Estimated by a model fitted to DFT

ferroelectric orthorhombic hafnium oxide, P(O)–W(Hf) complex by ML-predicted DFT-HSE06 (remark: shallow levels aren't counted) → (4-/5-) transition level above the valence band 5.67 eV